formula & functional & remark & Schottky barrier height for electrons [eV] \\
\hline
hexagonal RhTe (10$\bar{1}$1)/rhombohedral Fe$_{2}$O$_{3}$ (0001) stack & ML-r2SCAN+rVV10 with HSE06 band edges & this method failed a lab check & 1.56 \\